Estimates for ideal, clean interfaces

## LaSn₃(100)/ScAuSn(100)
estimated r²SCAN+rVV10 results
remark: this method failed a lab check: work of separation
work per unit area to separate the interface into two free surfaces: 2.06 J m-2

## Nb₃B₂(111)/AgInSe₂(110)
estimated r²SCAN+rVV10 results
remark: this method failed a lab check: work of separation
work per unit area to separate the interface into two free surfaces: 2.57 J m-2

## MoP₂(010)/TaB(010)
estimated r²SCAN+rVV10 results
work per unit area to separate the interface into two free surfaces: 3.79 J m-2

## Ti₆Ge₅(011)/Ta₂Ni(101)
estimated r²SCAN+rVV10 results
work per unit area to separate the interface into two free surfaces: 4.08 J m-2

## BaNiO₃(11-20)/K₂PtCl₆(100)
estimated r²SCAN+rVV10 results
work per unit area to separate the interface into two free surfaces: 0.54 J m-2

## P63/mmc Co(10-10) on Pm-3m ScPt3(100)
estimated r²SCAN+rVV10 results
work per unit area to separate the interface into two free surfaces: 3.85 J m-2

## Ge(100)/NdOCl(001)
estimated r²SCAN+rVV10 results
work per unit area to separate the interface into two free surfaces: 0.42 J m-2

## NbTe₄(111)/ScPt(111)
estimated r²SCAN+rVV10 results
work per unit area to separate the interface into two free surfaces: 2.25 J m-2

## P63/mmc WSe2(0001) on P63/mmc MgMoN2(0001)
estimated r²SCAN+rVV10 results
work per unit area to separate the interface into two free surfaces: 0.99 J m-2

## Ti₆Ge₅(010)/SrSn(111)
estimated r²SCAN+rVV10 results
work per unit area to separate the interface into two free surfaces: 1.48 J m-2

## R-3m As(0001) on Pnnm CuSe2(101)
estimated r²SCAN+rVV10 results
work per unit area to separate the interface into two free surfaces: 0.36 J m-2

## P63/mmc TaS2(0001) on P-62m Pd2Ge(11-21)
estimated r²SCAN+rVV10 results
work per unit area to separate the interface into two free surfaces: 1.09 J m-2